compound & space group & system & functional & remark & result \\
\hline
CsMgIn2As3 & P42/mmc, no. 131 & - & ML-DFT-HSE06 & - & estimated band gap 0.88 eV \\
Zn4Pt3Au & R-3m, no. 166 & - & ML-DFT-r2SCAN & - & estimated band gap 0.00 eV \\
HfThFe3As3 & P4/nmm & - & ML-DFT-r2SCAN & - & plasma frequency 2.29 eV \\
amorphous Al96Ti4 oxide & - & - & ML-r2SCAN with HSE06's shift & a learned potential made the glass; this method failed a lab check & estimated Tauc gap 4.40 eV \\
(100) KCuMnS2 surface & I-4m2, no. 119 & - & an ML model of the study of adsorption in HSE06+D4 (starting from r2SCAN's structures) & - & adsorption energy of F by HSE06+D4 -0.13 eV \\
Sr3Mg8Ti21RuO21 & I4mm & - & ML-DFT-r2SCAN & - & resistivity at 300 K 68 μΩ cm \\
(0001) SrMn5Zn6Fe surface & R3m, no. 160 & - & ML-DFT-r2SCAN & - & surface energy 1.06 J/m² \\
rhombohedral PdCoO2 (01-12) on hexagonal MoS2 (0001) & - & - & ML-r2SCAN+rVV10 & this method failed a lab check & work of separation 0.63 J/m² \\
Ge2Ag3Ga2 & C2/m & - & ML-DFT-r2SCAN & - & estimated band gap 0.00 eV \\
Mo3Pt6Au2F & P4/nmm, no. 129 & - & ML-DFT-r2SCAN & - & shear modulus 65 GPa \\
Co3Cr on an a-SiO2 substrate & - & - & ML-DFT-r2SCAN & a learned potential made the glass & unrelaxed work of separation 1.16 J/m² \\
Na8Ta9N18 & P-31m, no. 162 & - & ML-DFT-r2SCAN & - & shear modulus 84 GPa \\
Hf8Cu7Sn7Sb2As7 & P4/nmm, no. 129 & - & ML-PBEsol + SOC & - & resistivity at 300 K 27.3 μΩ cm \\
InGaAs (81.25% In)/In0.375Al0.125Ga0.5As heterojunction grown on InP(001) & - & - & ML-HSE06 + SOC & this method failed a lab check & hole barrier from the first layer into the second 0.11 eV \\
β-YF3-structured YF3 (111) covered by Ga (010) & - & - & ML-r2SCAN+rVV10 with HSE06 band edges & - & electron barrier 4.06 eV \\
gamma-manganese selenide & - & zirconium-for-manganese substitution & ML-r2SCAN with HSE06 band edges & further charges may be stable & transition level above valence band (+1/0) 2.15 eV \\
Sr0.5Pb0.5Zr0.5Sn0.5O3/NaNbO3 heterojunction grown on NaTa0.5Nb0.5O3(001) & - & - & an ML model of a dielectric-dependent hybrid + SOC & this method failed a lab check & hole barrier from the first layer into the second 0.96 eV \\
SrCu2Ga3 & P6/mmm, no. 191 & - & ML-r2SCAN+rVV10 & - & formation energy -0.32 eV per atom \\
ordered AlSb0.25As0.75 & P-43m, no. 215 & hafnium-for-aluminum substitution & ML-DFT-HSE06 & further charges may be stable & transition level above valence band (0/-1) 1.58 eV \\
Y24HfTh4Sc3C40 & Cm, no. 8 & - & ML-DFT-r2SCAN & - & formation energy -0.44 eV per atom \\
(201) Sr6Sc2Lu4O15 surface & C2, no. 5 & from the bulk band edges & ML-DFT-r2SCAN & - & ionization potential 4.62 eV \\
zirconium (Zr) & P63/mmc, no. 194 & isolated Mn solute atom & ML-DFT-r2SCAN & - & heat of solution from its element 0.36 eV \\
Bi & R-3m & dilute Ir solute & ML-r2SCAN+rVV10 & - & heat of solution from its element 1.92 eV \\
zinc selenide (ZnSe) & F-43m, no. 216 & cobalt-for-zinc substitution, defect formation energy minimized over growth conditions & ML-r2SCAN with HSE06 band edges & further charges may be stable & formation energy with Fermi level in mid gap 0.12 eV \\
AgZn2AlS4 & I-42m, no. 121 & gallium-for-zinc substitution & ML-r2SCAN with HSE06 band edges & further charges may be stable & transition level above valence band (+1/0) 2.94 eV \\
Sr2AgReO6 & P21/c, no. 14 & at 300 kelvin & ML-DFT-r2SCAN & - & isotopically pure lattice thermal conductivity 1.32 W/(m K) \\
2L-PbLa2Te2S2 & - & - & ML-r2SCAN+rVV10 & this method failed a lab check & work of separation 0.312 J/m² \\
(001) Tl6Se11S surface & Pmm2, no. 25 & from the bulk band edges & ML-DFT-HSE06 & - & ionization potential 4.72 eV \\
Hf6MnTe2 & P-62m & (10-10) surface & ML-r2SCAN+rVV10 & - & work function 3.73 eV \\
Ca2LaLiO6 & C2/m, no. 12 & - & ML-r2SCAN+U & - & formation energy -2.54 eV per atom \\
CuCrZrS4 & P2, no. 3 & - & ML-r2SCAN+rVV10 & - & shear modulus 36.8 GPa \\
GaN (0001)–LaRu2 interface & - & - & ML-r2SCAN with HSE06 band edges & this method failed a lab check & electron barrier 0.50 eV \\